According to ML-DFT (r2SCAN), Ti2MgHf2 intermetallic (P-3m1) has a R(550 nm) of 57.0 %.

According to ML-DFT (r2SCAN), Sr2NiFe3Sn4 intermetallic (P-4m2) has a R(550 nm) of 46.7 %.